Nb5Co3Cu3Mo3Pt (space group C2/m)
functional: ML-r²SCAN
permittivity at 633 nm (ε1): 0.2

ZrRh3Ge2 (space group P21/m)
functional: ML-r²SCAN
states at the Fermi level: 0.412 per eV per atom

hexagonal Zr(10-10)/rhombohedral BaNiF6(11-20) interface
functional: ML-r²SCAN+rVV10
shortest distance across: 1.98 Å

amorphous Si0.8B0.05P0.15
functional: ML-r²SCAN
remark: a learned potential made the glass
mean bond length: 2.426 Å